# Machine-learning estimates for known or invented materials

formula; symmetry; case; functional; remark; result
a-Te₀.₈Ga₀.₁₃Si₀.₀₇; -; -; ML-r2SCAN+D3; a learned potential made the glass; predicted bandgap without tail states 1.0 eV
KNaTa₂Se₆; P1̄, No. 2; -; ML-r2SCAN meta-GGA; -; r2SCAN-calculated ε_inf 7.4
CeMn₂Ge₄O₁₂; P4/nbm, No. 125; V_O; ML-DD-RSH-CAM; further charges may be stable; charge-state transition level (+/0) referenced to the VBM 2.2 eV
Mg2Ga2Se4O; P-3m1; -; ML-vdW-DF3-opt2; -; formation energy per atom -1.2 eV/atom
amorphous In73Hf19Sn8 oxide; -; -; ML-r2SCAN with HSE06's shift; "a learned potential made the glass; this method failed a lab check"; predicted optical band gap E_g from the Tauc plot 2.6 eV
CaMnOS; C2/m, No. 12; -; ML-r2SCAN meta-GGA; -; r2SCAN-calculated ε_inf 4.7
a-Si₀.₄₇B₀.₄P₀.₁₃O₁.₈₆; -; -; ML-r2SCAN meta-GGA; a learned potential made the glass; static dielectric constant ε_0 3.8
AgAsSe₃; C2/m, No. 12; -; ML-r2SCAN+rVV10; -; hole effective mass 0.7 mₑ
LaYLu₇GaO₁₆; P1̄, No. 2; -; ML-r2SCAN meta-GGA; -; low-frequency dielectric constant 17
Ge₂SeS; P2₁/m, No. 11; (S_Se + Se_S) defect complex, charge: 0; ML-r2SCAN+rVV10; -; site-exchange energy for two neighboring atoms 0.0 eV
SbO(PO4); P212121; -; ML-r2SCANh; -; low-frequency dielectric constant 7
Zr₃Ir on an a-SiO₂ substrate; -; -; ML-r2SCAN meta-GGA; a learned potential made the glass; rigid work of separation 2.8 J m⁻²
ErZn12 on AlN(0001); -; -; ML-r2SCAN with HSE06 band edges; "this method failed a lab check; 4f levels left out"; Φ_Bn 2.5 eV
lanthanum oxyorthosilicate; C2/c, No. 15; Zr_La; ML-HSE06 hybrid DFT; further charges may be stable; charge-state transition level (+/0) referenced to the VBM 5.5 eV
Na₂HgSnS₄; I4̄2m, No. 121; (Na_Hg + Hg_Na) defect complex, charge: 0; ML-r2SCAN meta-GGA; -; site-exchange energy for two neighboring atoms 0.6 eV
CaZr₂CuO₈; Pnc2, No. 30; -; ML-r2SCAN meta-GGA; -; predicted energy gap 0.3 eV
Ba₅Y₂Al₂ZrO₁₃; P6₃/mmc, No. 194; -; ML-r2SCAN meta-GGA; -; predicted energy gap 3.6 eV
amorphous Se86Y14 oxynitride with 22% N; -; -; ML-HSE06 hybrid DFT; a learned potential made the glass; predicted E_gap (incl. tail states) 3.5 eV
amorphous Hf72Al23K5 oxide; -; -; ML-r2SCAN meta-GGA; a learned potential made the glass; static dielectric constant ε_0 16
gallium vanadate(100) surface; F4̄3m, No. 216; from the bulk band edges; ML-r2SCAN meta-GGA; -; ionization potential (IP) 8.4 eV
Mg₂Sc₂Te₅(011̄2) surface; P3̄m1, No. 164; from the bulk band edges; ML-r2SCAN meta-GGA; -; ionization potential (IP) 5.0 eV
PtCOI2; C2/c; (20-1) surface, from the bulk band edges; ML-r2SCAN meta-GGA; -; ionization potential (IP) 5.7 eV
SrLa₃Al₈; P3m1, No. 156; -; ML-r2SCAN meta-GGA; -; free-carrier plasma frequency 3.2 eV
NaF (100) on SiO₂ (100) (P4₁2₁2); -; -; ML-r2SCAN+rVV10 with HSE06 band edges; -; valence band offset E_v(film) − E_v(substrate) -0.5 eV
GaAs (100)–PtZn interface; -; -; ML-r2SCAN with HSE06 band edges; this method failed a lab check; Φ_Bn 0.6 eV
interface of CaZr₀.₅Hf₀.₅O₃ with BaTi₀.₂₅Ge₀.₇₅O₃ on a (001) Ba₀.₅Pb₀.₅Hf₀.₂₅Sn₀.₇₅O₃ substrate; -; -; an ML model of a dielectric-dependent hybrid + SOC; this method failed a lab check; valence band offset E_v(first layer) − E_v(second layer) -0.6 eV
Ge (110)–ScRh₃ interface; -; -; ML-r2SCAN with HSE06 band edges; this method failed a lab check; Φ_Bn 0.6 eV
amorphous Si41Al34B15Zr10 oxynitride with 32% N; -; -; ML-r2SCAN+rVV10; a learned potential made the glass; mass density ρ_m 3.0 g/cc
CuAu(101) on Y2Si2O7(111) (thortveitite structure); -; -; ML-r2SCAN+rVV10 with HSE06 band edges; -; Φ_Bn 2.9 eV
film of BaHBr (001) on Si (100), fit 2; -; -; ML-r2SCAN+rVV10; this method failed a lab check; ideal work of separation 0.4 J m⁻²
interface of InAs₀.₁₈₇₅P₀.₃₁₂₅Sb₀.₅ with Al₀.₁₂₅Ga₀.₈₇₅Sb on a (001) GaSb substrate; -; -; ML-HSE06 + SOC; this method failed a lab check; valence band offset E_v(first layer) − E_v(second layer) -0.2 eV
Ga on H-terminated diamond(001); -; -; ML-r2SCAN meta-GGA; -; interfacial energy σ 0.8 J m⁻²